Machine-learning estimates, not calculations

At the ML-estimated r²SCAN+rVV10 level, Im-3m V(100) on P63/mmc MgMoN2(0001) (remark: this method failed a lab check: work of separation) shows a separation work of 1.8 J/m2. At the ML-estimated r²SCAN+rVV10 level, a KZnF3(110) [Pm-3m]/CaSe(100) [Fm-3m] stack shows a separation work of 0.8 J/m2. At the ML-estimated r²SCAN+rVV10 level, the CaCO3(10−14) (calcite structure)/Na(110) interface (remark: this method failed a lab check: a work of adhesion's change between two substrates) shows an ideal work of separation (W_sep) of 0.4 J/m2. At the ML-estimated r²SCAN+rVV10 level, a ZrNi3(0001) [P63/mmc]/RbCaF3(100) [Pm-3m] stack (remark: this method failed a lab check: work of separation) shows a separation work of 1.1 J/m2. According to ML-estimated r²SCAN+rVV10, a Ba3SiO5(112) [I4/mcm]/K2Se3(100) [Cmc21] stack has a separation work of 0.4 J/m2. At the ML-estimated r²SCAN+rVV10 level, an Al(100) [Fm-3m]/MgO2H2(0001) [P-3m1] stack (remark: this method failed a lab check: work of separation) shows a separation work of 0.3 J/m2. According to ML-estimated r²SCAN+rVV10, the TiSi2(010) (C49 structure)/Mo(110) interface (remark: this method has passed no lab check, and failed one on pairs that react) has an ideal work of separation (W_sep) of 4.4 J/m2. At the ML-estimated r²SCAN+rVV10 level, a CaCN2(01-12) [R-3m]/SrWO4(001) [I41/a] stack shows a separation work of 0.7 J/m2. At the ML-estimated r²SCAN+rVV10 level, P63/mmc Al5C3N(0001) on Fd-3m C(111) shows a separation work of 2.3 J/m2. According to ML-estimated r²SCAN+rVV10, a VN(100) [Fm-3m]/RuS2(100) [Pa-3] stack (remark: this method failed a lab check: work of separation) has a separation work of 1.3 J/m2. At the ML-estimated r²SCAN+rVV10 level, a TiN(100) [Fm-3m]/InBr(010) [Cmcm] stack (remark: this method failed a lab check: work of separation) shows a separation work of 0.5 J/m2. According to ML-estimated r²SCAN+rVV10, a Co2MnSi(211) [Fm-3m]/SrTiO3(100) [Pm-3m] stack (remark: this method failed a lab check: work of separation) has a separation work of 1.7 J/m2. According to ML-estimated r²SCAN+rVV10, a ZnPdF6(0001) [R-3]/Rb2Se(111) [Fm-3m] stack has a separation work of 1.1 J/m2. According to ML-estimated r²SCAN+rVV10, I-4 Ni3P(101) on I-42d CuInS2(110) (remark: this method failed a lab check: work of separation) has a separation work of 1.5 J/m2. At the ML-estimated r²SCAN+rVV10 level, the Ti-ended Ti2AlN(0001) (211 MAX structure)/Os(0001) interface (remark: this method has passed no lab check, and failed one on pairs that react) shows an ideal work of separation (W_sep) of 6 J/m2. At the ML-estimated r²SCAN+rVV10 level, a BaSe3(101) [P-421m]/TlBiS2(0001) [R-3m] stack shows a separation work of 0.4 J/m2.